Machine-learning estimates, not calculations

According to ML-HSE06, a Si atom occupying an In site beside a Hf atom occupying a Ga site in InGaZnO4 (space group P2/m) (an ordered alloy) has a binding energy (positive if they attract) (Hf_Ga(+1) + Si_In(+1) → Hf_Ga–Si_In(+2)) of -0.03 eV.
According to estimated HSE06, the F_O-Ni_Sc complex in cubic Sc2O3 has a complex binding energy, F_O(+1) + Ni_Sc(0) → F_O–Ni_Sc(+1) of 0.33 eV.
At the ML-estimated HSE06 level, N on O's site next to interstitial F in HfSiO4 (space group I41/amd) shows an association energy for N_O(0) + F_i(0) → N_O–F_i(0) of 1.92 eV.
At the ML-estimated HSE06 level, the H interstitial in the first coordination shell of an interstitial Fe atom in 2H-WS2 (space group P63/mmc) shows a binding energy for all-neutral constituents of 1.44 eV.